{"formula": "amorphous Y–Ni alloy (75 at.% Y and 25 at.% Ni)", "xc": "ML-r2SCAN", "remark": "a learned potential made the glass", "density [g/cc]": 5.04}
{"formula": "a-Si₀.₅₈Li₀.₄₂O₁.₃₇", "xc": "ML-r2SCAN+rVV10", "remark": "a learned potential made the glass", "density [g/cc]": 2.34}